Rough figures, taken from calculations and perturbed at random

According to approximate HSE06, the (F_O + Va_O) complex in α-quartz SiO2 [#154] (remark: the host may rearrange around F_O(0)) has an E_bind for neutral defects (energy released on pairing) of 0.51 eV.

According to approximate HSE06, La on Hf's site next to interstitial Cu in monoclinic HfO2 [P21/c] has an E_bind for neutral defects (energy released on pairing) of 5.05 eV.